Machine-learning estimates, not calculations

Compound & Functional & Remark & Ideal work of separation [J/m²] \\
\hline
interface between Pt(001) and Mo2B(101) & ML-estimated r2SCAN+rVV10 & this method has passed no lab check, and failed one on pairs that react & 5.44 \\
MnPd(101)/AgCl(100) interface & ML-estimated r2SCAN+rVV10 & this method failed a lab check: work of separation & 1.53 \\
ErAs(100)/Pd20Te7(01-12) interface & ML-estimated r2SCAN+rVV10 & - & 1.72 \\
ZrTe2(0001)/Nd2O3(01-11) interface & ML-estimated r2SCAN+rVV10 & this method failed a lab check: work of separation & 0.52 \\
V2C(010)/Er2O2Se(0001) interface & ML-estimated r2SCAN+rVV10 & this method failed a lab check: work of separation & 2.45 \\
YZn(100)/PdHg(101) interface & ML-estimated r2SCAN+rVV10 & - & 2.83 \\
CaS(100)/rhombohedral Al2O3(0001) interface & ML-estimated r2SCAN+rVV10 & - & 1.42 \\
Ge(111)/Ba2ZnSb2(110) interface & ML-estimated r2SCAN+rVV10 & - & 0.97 \\
Ta2B(001)/Te(10-10) interface & ML-estimated r2SCAN+rVV10 & this method failed a lab check: work of separation & 3.31 \\
LaSb(100)/TaP(001) interface & ML-estimated r2SCAN+rVV10 & - & 2.94 \\
Ni3B(010)/Bi2TeO6(110) interface & ML-estimated r2SCAN+rVV10 & this method failed a lab check: work of separation & 2.85 \\
Zr5Te4(100)/VRh3(110) interface & ML-estimated r2SCAN+rVV10 & - & 2.95 \\
Zr2InN(0001)/CaGa4O7(20-1) interface & ML-estimated r2SCAN+rVV10 & this method failed a lab check: work of separation & 2.56 \\
Pd4S(110)/TaSb2(20-1) interface & ML-estimated r2SCAN+rVV10 & - & 2.87 \\
P63/mmc La(0001) on I-42m Cu2ZnGeSe4(101) & ML-estimated r2SCAN+rVV10 & this method failed a lab check: work of separation & 2.59 \\
SrNiF6(11-20)/CeO2(111) interface & ML-estimated r2SCAN+rVV10 & - & 0.98 \\
Fd-3m ZnAl2O4(100) on P-43m Cu3TaSe4(100) & ML-estimated r2SCAN+rVV10 & - & 0.8 \\
R-3m Bi3Se4(0001) on I4/mmm Gd2BiO2(001) & ML-estimated r2SCAN+rVV10 & - & 2.15 \\
interface between Os(0001) and ZnWO4(010) & ML-estimated r2SCAN+rVV10 & this method failed a lab check: a work of adhesion's change between two substrates & 1.25 \\
Mo3B2(110)/hexagonal MoTe2(0001) interface & ML-estimated r2SCAN+rVV10 & this method failed a lab check: work of separation & 1.67 \\
HfSi(110)/Zn2V2O7(021) interface & ML-estimated r2SCAN+rVV10 & this method failed a lab check: work of separation & 1.79 \\
ThNi2(10-10)/NbSb2(001) interface & ML-estimated r2SCAN+rVV10 & - & 3.86 \\
Cmmm Ta5B6(010) on I4/mmm MoSi2(101) & ML-estimated r2SCAN+rVV10 & - & 4.73 \\
F-43m InAs(100) on I-4 ZnGa2Te4(100) & ML-estimated r2SCAN+rVV10 & - & 0.61 \\
cubic ZnS(110)/Sr2ZnN2(001) interface & ML-estimated r2SCAN+rVV10 & - & 0.54 \\
Ta2B(211)/MoP2(021) interface & ML-estimated r2SCAN+rVV10 & - & 3.7 \\
LaP(100)/cubic ZrO2(111) interface & ML-estimated r2SCAN+rVV10 & - & 0.73 \\
TaSi2(10-10)/ZnSnP2(110) interface & ML-estimated r2SCAN+rVV10 & this method failed a lab check: work of separation & 2 \\
Ru4Si3(001)/BaO2(001) interface & ML-estimated r2SCAN+rVV10 & this method failed a lab check: work of separation & 1.71 \\
MoO3(100)/ZrGeTe4(010) interface & ML-estimated r2SCAN+rVV10 & - & 0.25 \\
TaSi2(10-10)/K2PdCl6(110) interface & ML-estimated r2SCAN+rVV10 & this method failed a lab check: work of separation & 2.04 \\
Ti3AlC(100)/LaCuO2(01-12) interface & ML-estimated r2SCAN+rVV10 & this method failed a lab check: work of separation & 2.21 \\